Values estimated by a neural network for real and hypothetical materials (not calculations).

P3m1 CuScS2(11-20) on P63mc CdSe(11-20); ML-r2SCAN+rVV10; interface dipole: -0.11 eV
CuMn₄PaSb₈ (space group R3m); ML-r²SCAN; states at Fermi level with spin-orbit coupling: 0.465 per eV per atom
RhPdPtCu (space group P4mm); ML-r²SCAN; interband ε2 (3 eV): 12.8
Ca₂VPd₇P₃ (space group P4/nmm); ML-r²SCAN; cohesive energy: 4.51 eV/atom
Rb₈ZrCr₆O₂₄ (space group C2/m); ML-r2SCAN + SOC; conduction spin splitting coefficient α: 0.0000 eV Å
Ca₃Mn₄Ge₄ (space group I-43m); ML-r²SCAN; reflectance (dip in reflectance): 40.8 %
Ta₃B₄–AlGaN₂ (000-1) interface; ML-r2SCAN with HSE06 band edges (remark: this method failed a lab check); hole barrier: 2.74 eV
Ho₃Mg₃Pd₂Cu (space group P-62m); ML-r²SCAN; cohesive energy with spin-orbit coupling: 3.82 eV/atom